Provenance: each value below was estimated by a machine-learned model emulating the named method, and none was calculated or measured. Some random noise has been added.

For the Mo(110)/B-terminated TiB2(0001) interface after the addition of 3.2e14 H atoms per square centimetre (remark: this method has passed no lab check, and failed one on pairs that react), we find the ML-predicted r2SCAN+rVV10 relaxed separation energy per unit area to be 5.9 J/m2.
ML-predicted DFT (r2SCAN) predicts the dopant segregation energy (positive if the dopant prefers the semiconductor interior to every interface site) for the ScSi/Ge(110) interface with a substitutional Si atom (remark: an idealized interface) to be 0.2 eV.
If ML-predicted hybrid DFT (HSE06) is used for an interstitial Pd atom paired with an interstitial O atom in zinc-blende ZnS (F4̄3m, cubic), the resulting binding energy (positive means attraction) for neutral pair from neutral constituents is about 2.4 eV.
Next is a S–Sn defect pair (S_Ge–Sn_Ge) in germanium (Ge), where ML-predicted hybrid DFT (HSE06) puts the Eb (> 0 is attractive) for neutral pair from neutral constituents at 0.4 eV.
Evaluating the dopant segregation energy for Se on the Ge sublattice at the interface that Ge(111) forms with TiGe2 (remark: an idealized interface) with ML-predicted DFT (r2SCAN) gives about -2.6 eV.
ML-predicted DFT (r2SCAN) predicts the segregation energy (negative when the best interface site is more stable than a site inside the semiconductor) for H at an interstitial site at the interface of Y2In (relaxed from COD 1539401) on Si(111) (remark: an idealized interface) to be -1.28 eV.
For the Bi_Si substitutional defect at the junction of RuO2 and Si(110) (remark: an idealized interface), the ML-predicted DFT (r2SCAN) dopant segregation energy (best interface site relative to the semiconductor interior, negative if the interface is preferred) is -1.0 eV.
Based on ML-predicted hybrid DFT (HSE06), the pair binding energy (neutral defects, energy released on pairing) for the chlorine-sodium pair (Cl_Se–Na_i) in cubic ZnSe is estimated at 1.2 eV.
This section concerns an overlayer of Sn(100) on LiNbO3(11-20) with 3.3 C atoms per square nanometre at the buried interface (remark: not checked against measurements), whose work of separation in ML-predicted DFT (r2SCAN) is about 0.3 J/m2.
Modelling interstitial Cl next to interstitial Ru in zinc-blende ZnS (F-43m) with ML-predicted hybrid DFT (HSE06), one finds that the binding energy (positive if they attract) (between neutral defects) is 2.8 eV.
For La on Ge's site next to interstitial Ag in diamond-cubic Ge (Fd-3m), we find the ML-predicted hybrid DFT (HSE06) binding energy (positive = bound) for neutral defects to be about 2.0 eV.
The ML-predicted hybrid DFT (HSE06) value of the E$_{bind}$ (neutral defects, positive = bound) for the chlorine-bismuth pair ($\mathrm{Cl_{Si}}$–$\mathrm{Bi_{Si}}$) in Si (silicon) is 1.2 eV.
In the case of Ba on Si's site next to Sn on Zr's site in ZrSiO4 (I41/amd), the complex binding energy (isolated defects minus complex) for neutral pair from neutral constituents from ML-predicted hybrid DFT (HSE06) is 0.3 eV.
ML-predicted DFT (r2SCAN) | the Cr(110)/YSi(111) interface after the addition of a sheet density of 8.5e14 C atoms per cm² (remark: not checked against measurements) | relaxed adhesion energy (work per area to split the interface, minimized over which surface keeps the impurity) | about 2.7 J/m2
The entry for the defect in Si made by adding the B_i defect to a vacancy whose nearest neighbours include four Ge records the ML-predicted hybrid DFT (HSE06) trap binding energy (last interstitial only, all species neutral, positive if trapped) as about 6.5 eV.
Going by ML-predicted DFT (r2SCAN), the interfacial segregation energy (energy at the preferred interface site, taking the semiconductor interior as zero) for an extra Mn atom between lattice sites in the interfacial region of HfZn2/Si(100) (remark: an idealized interface) should be -2.5 eV.
The ML-predicted DFT (r2SCAN) value of the film-substrate work of separation (including relaxation, with the impurity remaining on the surface where it is more stable) for a film of Sn(100) on TaC(001) with 10.1 atoms of S per square nanometre at the interface (remark: not checked against measurements) is 0.4 J/m2.
The ML-predicted hybrid DFT (HSE06) data give the binding energy Eb for neutral pair from neutral constituents (positive means attraction) for the (Cr_Ge + Zn_Ge) complex in zinc-blende SiGe (atomically ordered alloy) as 0.6 eV.
